Predictions of a model fitted to DFT for known or invented materials (not calculations)

Calculations on Mg3BeAl8Te12Se4 (Cmm2) with ML-r²SCAN+rVV10 yield an electron band mass of 0.41 m_0.

With ML-HSE06, we obtain for Al₃MgLi₂PS₅ (P4̄, No. 81) an estimated band-gap energy of 3.69 eV.